Calculated results with some random noise added

θ-Al2O3, Si(Al) diffusing via V(Al), q = -2 by approximate r2SCAN -> migration barrier (along [0 1 0]) 3.38 eV